According to ML-r2SCAN+rVV10 with HSE06 band edges, the zirconium ditelluride (0001)/LaOS(201) interface (remark: this method failed a lab check) has an n-type Schottky barrier height of 2.11 eV.
According to ML-r2SCAN with HSE06 band edges, RhGa/indium arsenide (001) (remark: this method failed a lab check) has an n-type Schottky barrier height of -0.33 eV.
According to ML-r²SCAN, Mn2NiMo14Ir7Pd16 [No. 25] has a bulk elastic modulus of 248 GPa.
At the ML-r2SCAN+rVV10 level, the (10-14) surface plane of NaScS2 [No. 166] shows an IP of 5.46 eV.
At the ML-r2SCAN+rVV10 level, Sr2GaInSe5 [No. 36] shows an electron effective mass of 0.276 m₀.
According to ML-r²SCAN, a film of crystalline HfAlC2 on a-HfO2 (remark: a learned potential made the glass; this method failed a lab check) has an effective work function of 3.63 eV.
At the ML-r²SCAN level, a neutral Mg vacancy in CaMg3(PbO3)4 [R32] (Mg-rich) shows a formation energy of 9.04 eV.
According to ML-HSE06 + spin-orbit coupling, Zn0.9375Cd0.0625S0.625Te0.375/AlSb on AlAs0.5Sb0.5(110) (remark: this method failed a lab check) has an electron barrier from the first layer into the second layer of 0.45 eV.
At the ML-r2SCAN with HSE06 band edges level, Sc5Si3 on Si(001), with segregated Er (remark: this method failed a lab check; 4f levels left out) shows an n-type Schottky barrier height of 0.13 eV.
According to ML-r2SCAN+rVV10, tetragonal molybdenum dioxide (100)/sodium bromide (100) (remark: this method failed a lab check) has a work per unit area to separate the interface into two free surfaces of 0.22 J/m^2.
At the ML-r²SCAN level, La3NbO4Se2F2 [No. 62] shows a hole mass of 1.21 m₀.
According to ML-HSE06 + spin-orbit coupling, the interface of zinc oxide with Mg0.0625Cd0.25Zn0.6875O grown on Mg0.0625Zn0.9375O(0001) (remark: this method failed a lab check) has an electron barrier from the first layer into the second layer of -0.47 eV.
At the ML-r²SCAN level, Si0.88Al0.12O0.48N0.974 glass (remark: a learned potential made the glass) shows an εs of 7.5.
At the ML-r2SCAN+rVV10 with HSE06 band edges level, 1L-GaTe/osmium(10-10) (remark: this method failed a lab check) shows an n-type Schottky barrier height of 0.85 eV.
At the ML-r²SCAN level, ZnAu2O4 [No. 88] shows an estimated energy band gap of 1.63 eV.
At the ML-r²SCAN level, MnAgPd6 [No. 225] shows a shear modulus of 50 GPa.